Input parameters for AlGeSe (R-3m): ML-estimated work function = 4.24 eV